Neural-network predictions for possibly hypothetical materials

Crystal, Symmetry, System, Functional, Remark, Result
AgN2SnS5, No. 36, -, ML-r2SCAN+rVV10, -, plasma frequency 1.49 eV
Ga3Fe35Co20Ge2, No. 166, -, ML-r2SCAN, -, shear modulus 93 GPa
SrPtBi, Pnma, (001) surface, ML-r2SCAN, -, work function 3.20 eV
Ag2TiGeO5, No. 36, -, ML-r2SCAN, -, formation energy -1.69 eV/atom
P63/mmc YCuO2(10-10) on P63mc ZnO(11-20), -, -, ML-r2SCAN+rVV10, this method failed a lab check, work of separation 1.13 J/m²
Gd6Nb2Fe2O5, No. 164, -, ML-HSE06, -, predicted band gap 0.00 eV
Zr5W2, C2/c, (111) surface, ML-r2SCAN, -, work function 3.37 eV
monoclinic Al2O3(100) covered by monoclinic Cu2SiSe3(010), -, -, ML-r2SCAN+rVV10, this method failed a lab check, work of separation 0.29 J/m²
Rh3Hf/amorphous ZrO2, -, -, ML-r2SCAN, a learned potential made the glass, unrelaxed work of separation 2.61 J/m²
Zn4BeO5, Cc, "neutral Be vacancy, Be-rich", ML-r2SCAN, -, formation energy 8.47 eV
MnVB4O8, No. 1, -, ML-r2SCAN, -, mean lattice thermal conductivity with one isotope of each element at 300 K by the Boltzmann equation in r2SCAN 14.4 W/(m K)
Pb3Zr2HfO9, No. 8, -, ML-r2SCAN, -, static dielectric constant 75